Approximate values: calculated results with some random noise added.

Note that the approximate r²SCAN+rVV10 with HSE06 band edges hole barrier from the lower sheet into the upper for the 2D heterostructure CF/GaSe (remark: this method failed a lab check: barrier for holes) is 2.9 eV.
The approximate HSE energy relative to the main interface site (in place of Ge, in the first atomic layer of Si0.5Ge0.5) for Si0.5Ge0.5 on Ge(001) with a substitutional S impurity (Ge or Si site) at the interface (1.55×10¹⁴ per cm²) (remark: the alloy is an ordered stand-in) is 0.04 eV.
Evaluating the binding energy (positive if they attract) (Mg_In(0) + Zr_In(+1) → Mg_In–Zr_In(+1)) for the Zr_In-Mg_In associate in bixbyite indium oxide with approximate r²SCAN gives about 0.56 eV.
Our approximate r²SCAN estimate of the migration barrier (within the (0 0 1) plane) for Fe migration by the interstitial mechanism in La2O3 (P-3m1, hexagonal, charge +1, unpaired electrons: 3) is about 0.5 eV.
The top of the highest hop in which the guest moves obtained with approximate r²SCAN for vacancy-mediated tellurium diffusion on the germanium sublattice in diamond-cubic germanium (q = -2) is about 0.3 eV.
In the case of the F_i-N_O associate in monoclinic zirconia (P21/c) (remark: N_O–F_i(+6) can rearrange into a lower defect; the host may rearrange around N_O–F_i(+6); N_O–F_i(+6) may not be converged; N_O–F_i can rearrange into a lower defect; F_i(+1) can rearrange into a lower defect; F_i can rearrange into a lower defect), the binding energy (positive if they attract) (Fermi level at the host's own trapped hole's level) from approximate HSE is about 1.35 eV.
The approximate r²SCAN value of the binding energy (positive if they attract) (Si_La(-1) + O_i(-2) → Si_La–O_i(-3)) for the O_i-Si_La associate in hexagonal lanthanum oxide (remark: the host may rearrange around Si_La–O_i(-3)) is about 0.9 eV.
In the case of a Σ5(210) grain boundary in Cu with O in hole 1 and O in hole 2, in a 2-fold cell, the segregation energy per defect from approximate r²SCAN (VASP, on a learned potential's structure, mesh ang: 24) is -1.57 eV.
